Machine-learning estimates, not calculations

* A-La2O3, Al_La-Ba_La complex: ML-estimated HSE06 binding energy of the -1 complex 0.28 eV
* wurtzite GaN [P63mc], Ge_Ga substitutional defect paired with Te substituting for N at nearest-neighbour distance: ML-estimated HSE06 energy released by the reaction Ge_Ga(+1) + Te_N(+1) → Ge_Ga–Te_N(+2) -0.57 eV